Estimated by a model fitted to DFT

With estimated hybrid DFT (HSE06), we obtain for Cl on the As site next to Te on the As site in GaAs a binding energy E$_b$ ($\mathrm{Cl_{As}}^{2+}$ + $\mathrm{Te_{As}}^{+}$ -> ($\mathrm{Cl_{As}}$–$\mathrm{Te_{As}}$)$^{3+}$, positive = bound) of -0.48 eV.

With ML-estimated hybrid DFT (HSE06), we obtain for Y on Si's site next to interstitial K in alpha-quartz SiO2 (space group P3221) a binding energy E$_b$ ($\mathrm{Y_{Si}}^{0}$ + $\mathrm{K_{i}}^{+}$ -> ($\mathrm{Y_{Si}}$–$\mathrm{K_{i}}$)$^{+}$, positive = bound) of 0.83 eV.

With ML-hybrid DFT (HSE06), we obtain for Be on the Zr site next to a F interstitial defect in monoclinic ZrO$_2$ (space group P2$_1$/c, No. 14) a binding energy E$_b$ ($\mathrm{Be_{Zr}}^{2-}$ + $\mathrm{F_{i}}^{-}$ -> ($\mathrm{Be_{Zr}}$–$\mathrm{F_{i}}$)$^{3-}$, positive = bound) of 0.07 eV.

Calculations on La on the Al site next to a Cr interstitial defect in AlN with estimated hybrid DFT (HSE06) yield a binding energy E$_b$ ($\mathrm{La_{Al}}^{0}$ + $\mathrm{Cr_{i}}^{3+}$ -> ($\mathrm{La_{Al}}$–$\mathrm{Cr_{i}}$)$^{3+}$, positive = bound) of 0.5 eV.

Calculations on Ca on Hf's site next to interstitial N in monoclinic HfO2 (space group P21/c) with ML-predicted hybrid DFT (HSE06) yield a binding energy E$_b$ (Fermi energy at mid-gap, positive = bound) of 0.59 eV.

Calculations on As on a lattice site next to a Cu interstitial defect in diamond (C) with ML-predicted hybrid DFT (HSE06) yield a binding energy E$_b$ ($\mathrm{As_{C}}^{+}$ + $\mathrm{Cu_{i}}^{-}$ -> ($\mathrm{As_{C}}$–$\mathrm{Cu_{i}}$)$^{0}$, positive = bound) of 2.1 eV.

With ML-hybrid DFT (HSE06), we obtain for Lu on the La site next to Nb on the La site in A-type La$_2$O$_3$ a binding energy E$_b$ ($\mathrm{Lu_{La}}^{0}$ + $\mathrm{Nb_{La}}^{-}$ -> ($\mathrm{Lu_{La}}$–$\mathrm{Nb_{La}}$)$^{-}$, positive = bound) of 0.15 eV.

With ML-predicted hybrid DFT (HSE06), we obtain for Al on the Ga site next to Na on the Ga site in monoclinic ZnGaInO$_4$ (space group P2/m, No. 10) (alloy in an ordered configuration) a binding energy E$_b$ ($\mathrm{Al_{Ga}}^{0}$ + $\mathrm{Na_{Ga}}^{-}$ -> ($\mathrm{Al_{Ga}}$–$\mathrm{Na_{Ga}}$)$^{-}$, positive = bound) of 0.12 eV.

With ML-hybrid DFT (HSE06), we obtain for Pd on a lattice site next to Pt on a lattice site in Si a binding energy E$_b$ ($\mathrm{Pd_{Si}}^{0}$ + $\mathrm{Pt_{Si}}^{0}$ -> ($\mathrm{Pd_{Si}}$–$\mathrm{Pt_{Si}}$)$^{0}$, positive = bound) of 1.22 eV.

Calculations on B on the Ge site next to Ti on the Ge site in argutite (GeO$_2$) with ML-predicted hybrid DFT (HSE06) yield a binding energy E$_b$ ($\mathrm{B_{Ge}}^{0}$ + $\mathrm{Ti_{Ge}}^{0}$ -> ($\mathrm{B_{Ge}}$–$\mathrm{Ti_{Ge}}$)$^{0}$, positive = bound) of 0.2 eV.

Calculations on N on As's site next to Na on Ga's site in CuAu-I ordered InGaAs2 (space group P-4m2) (an ordered alloy) with ML-predicted hybrid DFT (HSE06) yield a binding energy E$_b$ ($\mathrm{N_{As}}^{0}$ + $\mathrm{Na_{Ga}}^{2-}$ -> ($\mathrm{N_{As}}$–$\mathrm{Na_{Ga}}$)$^{2-}$, positive = bound) of 0.87 eV.

Calculations on Ru on the Si site next to S on the C site in 4H-SiC with ML-predicted hybrid DFT (HSE06) yield a binding energy E$_b$ (Fermi energy at mid-gap, positive = bound) of 1.18 eV.

With ML-predicted hybrid DFT (HSE06), we obtain for Si on Ti's site next to interstitial C in anatase TiO2 (space group I41/amd) a binding energy E$_b$ ($\mathrm{Si_{Ti}}^{0}$ + $\mathrm{C_{i}}^{0}$ -> ($\mathrm{Si_{Ti}}$–$\mathrm{C_{i}}$)$^{0}$, positive = bound) of 0.85 eV.

With surrogate hybrid DFT (HSE06), we obtain for Br on the Te site next to Zn on the Cd site in CdTe a binding energy E$_b$ (Fermi energy at mid-gap, positive = bound) of 0.08 eV.

Calculations on Mg on the In site next to Na on the In site in InP with ML-hybrid DFT (HSE06) yield a binding energy E$_b$ (neutral defects, positive = bound) of 0.36 eV.